Machine-learning estimates.

ML-HSE06 gives ScClF3 in Cmmm a predicted E_g of 2.60 eV. ML-evGW0 gives LiBTe2 in I-42d a predicted E_g of 2.56 eV. ML-HSE06 gives CaAg2TiF8 in #10 a predicted E_g of 3.34 eV. ML-HSE06 gives O9H23Au3Si in P-1 a predicted E_g of 3.02 eV. ML-HSE06 gives Rb2NbGa3Te2Se4S in #2 a predicted E_g of 1.41 eV. ML-HSE06 predicts that ScTi2Zn7Ni2 in P3m1 has a predicted E_g of 0.00 eV. ML-HSE06 predicts that RbFe2P6O18 in C2/m has a predicted E_g of 0.23 eV. ML-HSE06 gives Mn4CrF10 in R-3m a predicted E_g of 3.16 eV.